{"formula": "Li8V2O9", "sg": "P63/m", "case": "H on O's site", "xc": "ML-r2SCAN with HSE06 band edges", "remark": "further charges may be stable", "transition level above valence band (+1/0) [eV]": 3.28}
{"formula": "Cu2Ta2O7", "sg": "P-1", "xc": "ML-r2SCAN+U", "bulk modulus [GPa]": 116}
{"formula": "P4/mmm MnIr(112) on P2/c InNbO4(110)", "xc": "ML-r2SCAN+rVV10 with HSE06 band edges", "remark": "this method failed a lab check", "electron barrier [eV]": 1.42}
{"formula": "In0.25Ga0.75As0.0625Sb0.9375–Al0.6875Ga0.3125As0.125Sb0.875 heterointerface, coherently strained to (001)-oriented InAs", "xc": "ML-HSE06 + spin-orbit coupling", "remark": "this method failed a lab check", "hole barrier from the first layer into the second [eV]": 0.43}
{"formula": "Mn3FeTi4", "sg": "P4/mmm", "xc": "ML-r2SCAN, from the Fermi surface", "mean plasma frequency [eV]": 4.13}
{"formula": "amorphous As23Si8Te7S62", "xc": "ML-r2SCAN+D3", "remark": "a learned potential made the glass", "formation energy [eV/atom]": -0.18}
{"formula": "bilayer PdS", "xc": "ML-r2SCAN+rVV10", "remark": "this method failed a lab check", "work of separation [J/m²]": 0.496}
{"formula": "Ba22Tb3Cu9Sb8Te19", "sg": "P-1", "case": "(1-11) surface, from the bulk band edges", "xc": "ML-r2SCAN+rVV10", "remark": "4f levels left out", "ionization energy [eV]": 3.53}